Calculated results with some random noise added

Sc2O3 (space group Ia-3), Ni migration by the interstitial mechanism, bixbyite, charge 0 | approximate HSE06 hybrid DFT | migration barrier in all three dimensions 1.29 eV